## HfSiO4(101)–Ru(0001) interface
ML-r2SCAN+rVV10 with HSE06 band edges results
n-SBH: 3.78 eV

## SrF2(110)–Al(001) interface
ML-r2SCAN+rVV10 with HSE06 band edges results
n-SBH: 2.89 eV

## Ca-ended CaZrO3(010)–RuAl(110) interface
ML-r2SCAN+rVV10 with HSE06 band edges results
n-SBH: 1.93 eV

## CaWO4(112)–Fe(110) interface
ML-r2SCAN+rVV10 with HSE06 band edges results
n-SBH: 1.21 eV

## MgWO4(−111)–Nb(110) interface
ML-r2SCAN+rVV10 with HSE06 band edges results
n-SBH: 0.71 eV

## YAlO3(001)–Os(0001) interface
ML-r2SCAN+rVV10 with HSE06 band edges results
n-SBH: 3.67 eV

## MgTiO3(0001)–AgMg(110) interface
ML-r2SCAN+rVV10 with HSE06 band edges results
n-SBH: 0.76 eV

## YAlO3(100)–Pb(111) interface
ML-r2SCAN+rVV10 with HSE06 band edges results
n-SBH: 3.14 eV

## YAlO3(010)–RuAl(110) interface
ML-r2SCAN+rVV10 with HSE06 band edges results
n-SBH: 3.89 eV

## Nb(110) on CdF2(111) (fluorite structure)
ML-r2SCAN+rVV10 with HSE06 band edges results
n-SBH: 0.17 eV

## β-gallia-structured Ga2O3(100)–TiAl(101) interface
ML-r2SCAN+rVV10 with HSE06 band edges results
n-SBH: 0.09 eV

## PbF2(110)–V(110) interface
ML-r2SCAN+rVV10 with HSE06 band edges results
n-SBH: 2.11 eV

## BaSO4(001)–Sc(0001) interface
ML-r2SCAN+rVV10 with HSE06 band edges results
n-SBH: 2.17 eV

## Zn(0001) on ZnO(11−20) (wurtzite structure)
ML-r2SCAN+rVV10 with HSE06 band edges results
n-SBH: 0.00 eV

## KTaO3(110)–Pb(001) interface
ML-r2SCAN+rVV10 with HSE06 band edges results
n-SBH: -0.48 eV

## ZnF2(110)–Co(0001) interface
ML-r2SCAN+rVV10 with HSE06 band edges results
n-SBH: 1.70 eV

## LiF(110)–Sn(100) interface
ML-r2SCAN+rVV10 with HSE06 band edges results
n-SBH: 6.11 eV

## Li2O(110)–Al3Sc(111) interface
ML-r2SCAN+rVV10 with HSE06 band edges results
n-SBH: 2.81 eV

## Mg2SiO4(100)–Au(001) interface
ML-r2SCAN+rVV10 with HSE06 band edges results
n-SBH: 4.21 eV

## MoO3(100)–Sb(0001) interface
ML-r2SCAN+rVV10 with HSE06 band edges results
n-SBH: 0.42 eV

## V(110) on In2O3(0001) (corundum structure)
ML-r2SCAN+rVV10 with HSE06 band edges results
n-SBH: -0.74 eV

## KBr(001)–TiAl(101) interface
ML-r2SCAN+rVV10 with HSE06 band edges results
n-SBH: 1.58 eV

## ThO2(110)–Pd(111) interface
ML-r2SCAN+rVV10 with HSE06 band edges results
n-SBH: 3.83 eV

## B2O3(01−11)–Pt(111) interface
ML-r2SCAN+rVV10 with HSE06 band edges results
n-SBH: 4.28 eV

## Sc2Si2O7(110)–Ga(010) interface
ML-r2SCAN+rVV10 with HSE06 band edges results
n-SBH: 1.92 eV

## TiAl(101) on Nb2O5(110) (B-type pentoxide structure)
ML-r2SCAN+rVV10 with HSE06 band edges results
n-SBH: 0.30 eV

## Sr2TiO4(001)–Sn(100) interface
ML-r2SCAN+rVV10 with HSE06 band edges results
n-SBH: 0.33 eV

## Sb(0001) on CaZrO3(001) (orthorhombic perovskite structure)
ML-r2SCAN+rVV10 with HSE06 band edges results
n-SBH: 2.62 eV

## rutile-structured TiO2(101)–Li(110) interface
ML-r2SCAN+rVV10 with HSE06 band edges results
n-SBH: 0.25 eV

## KMgF3(110)–CuPd(110) interface
ML-r2SCAN+rVV10 with HSE06 band edges results
n-SBH: 3.88 eV

## Ti(0001) on Ca-ended CaTiO3(010) (orthorhombic perovskite structure)
ML-r2SCAN+rVV10 with HSE06 band edges results
n-SBH: 0.20 eV

## Ca-ended CaSnO3(010)–Rh(001) interface
ML-r2SCAN+rVV10 with HSE06 band edges results
n-SBH: 0.85 eV